Estimates, from a fitted model

# ML-estimated work function [electron-volts]; ML-estimated ΔH_f [eV atom⁻¹]; ML-estimated Debye temperature [kelvins]; ML-estimated bulk modulus B [GPa]; ML-estimated fusion temperature [kelvin]
CaFe2 2.73 0.06 329 78 1300
HfZrC2 4.08 -1.09 618 229 3800
CsCa2Cl5 3.87 -2.66 207 19.3 1000
VRu7 [Fm-3m] 4.95 -0.06 495 296 2200
CsRb5Se3 2.58 -1.30 134 15.9 960
BaScSeF [P4/nmm] 2.69 -2.61 269 58 1600
TlBi0.5Sb0.5Se2 4.87 -0.34 165 38.8 960
TmTe6 4.75 -0.49 139 27.8 900